Calculated results with some random noise added

{"formula": "monoclinic HfO2", "case": "complex of F substituting for O and a missing O atom", "xc": "approximate HSE06", "transition level below conduction band (+2/+1) [eV]": 2.12}